Approximate values: calculated results with some random noise added.

With exchange and correlation described by approximate r2SCAN, the metastable transition level above valence band (-2/-3) for the complex formed by a Si substitutional on Hf and an Y substitutional on Hf in orthorhombic hafnium oxide (Pca2₁) is about 4.74 eV.
The value we adopt for the approximate r²SCAN+rVV10 with HSE06 band edges hole barrier from the lower sheet into the upper of MoSSe/WTe₂ bilayer (remark: this method failed a lab check: barrier for holes) is about 0.79 eV.
For interstitial Cu at the Si/Si₀.₇₅Ge₀.₂₅(001) interface (at a coverage of 1.66 × 10¹⁴ atoms cm⁻²) (remark: the alloy is an ordered stand-in), we find the approximate r2SCAN partition energy (inside Si less inside Si0.75Ge0.25) to be 0.03 eV.
In this work, the metastable transition level below conduction band (+3/+2) for the complex formed by a F substitutional on O and the O vacancy in rutile titanium dioxide (P4₂/mnm) (remark: sensitive to the host's soft mode; F_O–v_O(+3) may not be converged) at the approximate HSE06 level is about 0.2 eV.
